ML-r²SCAN predicts that Al31VO48 (R3, rhombohedral) has a shear modulus of 153 GPa.
ML-r²SCAN+rVV10 gives CuIn3Sb2Te2 (Fmm2, orthorhombic) a shear modulus of 20.8 GPa.
ML-r²SCAN+rVV10 gives BiSbTe2Se (R3m) a shear modulus of 19.6 GPa.
ML-r²SCAN predicts that Ga4Pt2O (Fd-3m, cubic) has a shear modulus of 37.2 GPa.